Estimated by a model fitted to DFT

According to estimated r²SCAN+rVV10, L12 trinickel silicide (100)/monoclinic scandium tantalate (110) (remark: this method failed a lab check: work of separation) has a work of separation of 1.47 J m-2.